Estimated by a model fitted to DFT

With ML-predicted HSE06, we obtain for the Mg_Hf-O_i pair in monoclinic HfO2 (remark: shallow levels aren't counted) an energy of the -2/-4 transition above the valence band top of 3.04 eV.